Estimated by a model fitted to DFT

tetragonal BaWO4(112)/orthorhombic Ca2Sn(001); estimated r²SCAN+rVV10; ideal work of separation (W_sep): 1.1 J m-2
D0a Cu3Al(001)/hexagonal Mg(10-10); estimated r²SCAN+rVV10; ideal work of separation (W_sep): 2.2 J m-2